Learned estimates of DFT results for known or invented materials:

When V_{O} migration in Al2HgO4 in Pnma (ion charge: -2, path: the easiest) is calculated with ML-HSE06 on a learned potential's paths, the activation barrier for hopping is 0.99 eV.
We ran ML-HSE06 on a learned potential's paths on diffusion of interstitial Cu in Sn2MgCdCu4S8 in P-42m (ion charge: 1, path: the easiest) and found that its activation barrier for hopping is 0.19 eV.
When Se migration by the interstitial mechanism in CdHg3Se4 in P-43m (path: the easiest) is calculated with ML-HSE06 on a learned potential's paths, the activation barrier for hopping is 0.23 eV.
When diffusion of interstitial Mg in Ti3Mg2O8 in P4_332 (ion charge: 2, path: the easiest) is calculated with ML-HSE06 on a learned potential's paths, the activation barrier for hopping is 1.88 eV.